Ga(010) bonded to Ru-terminated RuSi(111) was studied in ML-r2SCAN+rVV10 (remark: this method failed a lab check), where its work of separation equals 2.49 J/m².
Within ML-r2SCAN+rVV10, AgMg(110) bonded to YVO₄(100) (remark: this method failed a lab check) is found to have a work of separation of 0.89 J/m².
NiAl(110) bonded to Bi₂O₃(−101) was studied in ML-r2SCAN+rVV10 (remark: this method failed a lab check), where its work of separation equals 1.03 J/m².
Cu(111) on CeO2(110) (fluorite structure) was studied in ML-r2SCAN+rVV10 (remark: this method failed a lab check), where its work of separation equals 1.22 J/m².
Sb(0001) bonded to polar orthorhombic hafnia-structured ZrO₂(100) was studied in ML-r2SCAN+rVV10 (remark: this method failed a lab check), where its work of separation equals 0.38 J/m².
Within ML-r2SCAN+rVV10, Ti(0001) bonded to La-terminated La₂SiO₅(010) (remark: this method failed a lab check) is found to have a work of separation of 1.89 J/m².
Within ML-r2SCAN+rVV10, CuPd(110) bonded to Li-terminated LiAlO₂(101) (remark: this method failed a lab check) is found to have a work of separation of 0.77 J/m².
Li(110) bonded to Si-terminated CoSi(111) was studied in ML-r2SCAN+rVV10 (remark: this method failed a lab check), where its work of separation equals 2.49 J/m².
Within ML-r2SCAN+rVV10, Pd(111) on MgF2(101) (rutile structure) (remark: this method failed a lab check) is found to have a work of separation of 0.59 J/m².
Rh(001) bonded to LiYF₄(112) was studied in ML-r2SCAN+rVV10 (remark: this method failed a lab check), where its work of separation equals 0.63 J/m².
Within ML-r2SCAN+rVV10, Os(0001) bonded to ZrSi₂(001) (remark: this method failed a lab check) is found to have a work of separation of 4.34 J/m².
Within ML-r2SCAN+rVV10, Rh(111) bonded to LiAlO₂(100) (remark: this method failed a lab check) is found to have a work of separation of 0.72 J/m².
Sn(100) bonded to LiF(110) was studied in ML-r2SCAN+rVV10 (remark: this method failed a lab check), where its work of separation equals 0.34 J/m².
CuZn(110) bonded to MgTiO₃(0001) was studied in ML-r2SCAN+rVV10 (remark: this method failed a lab check), where its work of separation equals 0.80 J/m².
Within ML-r2SCAN+rVV10, Ta(110) on N-ended TaN(10−12) (tungsten carbide structure) (remark: this method failed a lab check) is found to have a work of separation of 4.27 J/m².
W(110) on LaInO3(001) (orthorhombic perovskite structure) was studied in ML-r2SCAN+rVV10 (remark: this method failed a lab check), where its work of separation equals 2.84 J/m².